Machine-learning estimates (not simulated directly)

Calculations on Pd2NaO4 (space group I41/a) with ML-r²SCAN yield a compression modulus of 106 GPa.

Calculations on BaTbZnGa₁₀ (space group C2/m) with ML-r²SCAN (remark: 4f levels left out) yield a predicted E_gap of 0.00 eV.

With ML-r2SCAN+rVV10 with HSE06 band edges, we obtain for substitutional tellurium on the bismuth site (Te_{Bi}) in Ca₂Bi₂S₅ (space group P3̄m1) (remark: further charges may be stable) a (+/0) CTL above the VBM of 1.36 eV.

Calculations on the Bi₄Ge₃O₁₂(100)/orthorhombic As₂Se₃(100) interface with ML-r2SCAN+rVV10 (remark: this method failed a lab check) yield a work of interfacial separation of 0.34 J m-2.

With ML-r2SCAN+rVV10, we obtain for the TmMg(100)/LuVO₄(100) interface (remark: this method failed a lab check) a work of interfacial separation of 2.51 J m-2.

Calculations on Pm-3m Sc3InN(100) on F-43m AlSb(110) with ML-r2SCAN+rVV10 with HSE06 band edges (remark: this method failed a lab check) yield a ΦBn of 0.95 eV.

With ML-r2SCAN+U, we obtain for HfZr₂O₆ (space group C2/c) a hole eff. mass of 2.44 mₑ.

Calculations on the (033̄2) facet of Fe₂TeO₆ (iron(III) tellurate) (space group P321) with an ML model of the study of adsorption in HSE06+D4 (starting from r2SCAN's structures) yield an E_ads of OH (HSE06+D4) of 0.87 eV.

With ML-r2SCAN+rVV10, we obtain for Bi(0001)/Ni₂Si(210) (remark: this method failed a lab check) a work of separation (WoS) of 1.23 J m-2.

Calculations on amorphous Si67Mg33 oxynitride with 17% N with ML-r²SCAN (remark: a learned potential made the glass) yield a form. energy of -2.56 eV/atom.

With ML-r2SCAN with HSE06 band edges, we obtain for the LaPt₂/diamond(110) metal-semiconductor junction (remark: this method failed a lab check) a ΦBn of 4.01 eV.

Calculations on amorphous ZTO (Zn:Sn = 81:19) with ML-r2SCAN+rVV10 (remark: a learned potential made the glass) yield a density of 5.89 g/cm3.

Calculations on Ge in the Cu matrix (T = 900 K) with ML-r²SCAN yield a free energy of solute segregation to grain boundaries of -0.37 eV.

Calculations on CuCdMn₂O₆ (space group C2/m) with ML-r2SCAN+U (remark: without LO-TO splitting) yield a highest optical phonon frequency at Γ of 666 cm^-1.

With ML-r2SCAN+rVV10, we obtain for Na2PuCl6 (space group R-3) a ΔEf of -2.13 eV/atom.

Calculations on WPb (space group Cmcm) with ML-r²SCAN yield a ρ(300 K) of 52 μΩ cm.

With ML-r²SCAN, we obtain for Ni₄SeS₃ (space group P4̄m2) (remark: without LO-TO splitting) a highest optical phonon frequency at Γ of 375 cm^-1.

With ML-RPBE, we obtain for the (010) facet of Ca₁₆Al₃Ir₃ (space group Cmce) an E_surf of 0.47 J m-2.

With ML-r2SCAN+rVV10 with HSE06 band edges, we obtain for 1L SnS in contact with W(110) (remark: this method failed a lab check) a ΦBn of 0.90 eV.

With ML-r2SCAN+rVV10, we obtain for Mo(110)/TaSi₂(0001) (remark: this method failed a lab check) a work of separation (WoS) of 5.16 J m-2.

With ML-r2SCAN+rVV10, we obtain for bilayer VS3 (remark: this method failed a lab check) an interlayer separation energy of 0.343 J m-2.

With ML-r2SCAN+rVV10, we obtain for CaTe (calcium monotelluride) (space group P6₃/mmc) (temperature: 300) an isotopically pure average lattice thermal conductivity at 300 K (r2SCAN, BTE) of 6.0 W m⁻¹ K⁻¹.

With ML-r²SCAN, we obtain for the (010) facet of SrNbVO₆ (space group P2₁2₁2₁) an E_surf of 0.70 J m-2.

With ML-r2SCAN+rVV10, we obtain for Li₂Mg₇SiSnP₈ (space group Cm) a shear modulus G of 30.6 GPa.

Calculations on In2PaUS6 (space group Fm-3m) with ML-r2SCAN+rVV10 yield an electron band mass of 7.1 mₑ.

With ML-r²SCAN, we obtain for a neutral silver-site vacancy (V_{Ag}) in Ba₃Ag₂O₅ (space group Immm) (Ag-rich) a formation energy of 1.02 eV.

Calculations on amorphous (Pb₀.₈₂Sr₀.₁₈)O with ML-r2SCAN+rVV10 (remark: a learned potential made the glass) yield an E of 31.8 GPa.

Calculations on amorphous germanium-antimony-selenium (12 at.% Ge, 11 at.% Sb and 77 at.% Se) with an ML model of a learned potential yield a density of 4.39 g/cm3.

With an ML model of a dielectric-dependent hybrid + SOC, we obtain for a Ba₀.₅Pb₀.₅HfO₃/KTaO₃ heterostructure on SrTiO₃(001) (remark: this method failed a lab check) a VBO (Ba₀.₅Pb₀.₅HfO₃ relative to KTaO₃) of 0.96 eV.

Calculations on Zn(0001)/KBr(110) with ML-r2SCAN+rVV10 with HSE06 band edges yield a ΦBn of 2.50 eV.

With an ML model of a dielectric-dependent hybrid + SOC, we obtain for K0.5Ag0.5TaO3/KNbO3 on Sr0.5Pb0.5TiO3(001) (remark: this method failed a lab check) a VBO (K₀.₅Ag₀.₅TaO₃ relative to KNbO₃) of 0.22 eV.

Calculations on Fe₃GaSn₂ (space group P6/mmm) with ML-r2SCAN, quasi-harmonic to first order yield an average linear CTE at 300 K (r2SCAN) of 12.1 ppm/°C.